Calculated results with some random noise added

| Compound | Symmetry | System | Method | Remark | Result |
|---|---|---|---|---|---|
| HfO2 | Pca21 | N substituting for O with Ta substituting for Hf as its nearest neighbour | approximate HSE06 | - | binding energy in the neutral charge state 3.63 eV |
| tetragonal GeO2 | - | N substituting for O in the first coordination shell of the Ga-on-Ge substitution | approximate HSE06 | Ga_Ge–N_O(+4) may not be converged; N_O(+5) can rearrange into a lower defect; N_O(+5) may not be converged; the host may rearrange around N_O(+5) | binding energy (positive if they attract) (Fermi level at the valence band's top) 3.06 eV |
| monoclinic ZrO2 | - | C on O's site next to Nb on Zr's site | approximate HSE06 | - | binding energy in the neutral charge state 1.87 eV |
| bixbyite Y2O3 | - | single Ge atom replacing Y directly beside one N atom in place of a host O atom | approximate HSE06 | - | binding energy for Ge_Y(-1) + N_O(-1) → Ge_Y–N_O(-2) 0.27 eV |
| 4H-SiC | - | complex of Al substituting for Si and P replacing a Si atom | approximate HSE06 | - | binding energy of the 0 complex 0.64 eV |
| α-Al2O3 | - | F atom occupying an O site next to Y on the Al site | approximate HSE06 | - | neutral binding energy 0.52 eV |
| wurtzite GaN | P63mc | complex of oxygen replacing a nitrogen atom and tin in place of one gallium atom | approximate HSE06 | - | binding energy with the Fermi level at mid-gap -0.77 eV |
| hexagonal BN | - | complex of Be at a B site and Si at a B site | approximate HSE06 | - | binding energy of the neutral pair 4.13 eV |
| Hf0.5Zr0.5O2 in hafnia's polar orthorhombic form, with Hf and Zr in alternate (001) planes | - | nearest-neighbour pair of a single Si atom replacing Hf and an empty O lattice site | approximate HSE06 | - | complex binding energy for total charge -1 0.6 eV |
| C | Fd-3m | P_C substitution beside magnesium on the carbon site | approximate HSE06 | - | binding energy, neutral complex from neutral partners 4.56 eV |
| bixbyite In2O3 | - | substitutional Ga on the In site in the first coordination shell of Mo on the In sublattice | approximate HSE06 | - | binding energy in the neutral charge state -0.04 eV |
| alpha-quartz SiO2 | - | Li interstitial beside Al substituting for Si | approximate HSE06 | some electrons of Al_Si–Li_i(-2) may be the host's own; the host may rearrange around Li_i(-1) | binding energy (positive if they attract) (Al_Si(-1) + Li_i(-1) → Al_Si–Li_i(-2)) -0.56 eV |
| silicon | - | Se on the Si sublattice and Pt substituting for Si side by side | approximate HSE06 | - | energy gain upon Pt_Si(-1) + Se_Si(+1) → Pt_Si–Se_Si(0) 0.87 eV |
| HfSiO4 | I41/amd | Y_Hf substitutional defect adjacent to a single O vacancy | approximate HSE06 | - | binding energy of the pair in charge state -2 0.13 eV |
| β-Ga2O3 | - | complex of Ti at a Ga site and an extra, interstitial O atom | approximate HSE06 | - | binding energy (positive if they attract) (Fermi level at the conduction band's bottom) 1.39 eV |
| β-Si3N4 | - | Mg on Si's site next to Si on N's site | approximate HSE06 | - | complex binding energy for total charge +1 5.48 eV |